Estimated by a model fitted to DFT

[ML-estimated r²SCAN] polar orthorhombic HfO2, migration of the cobalt interstitial, q = +2: migration barrier = 2.71 eV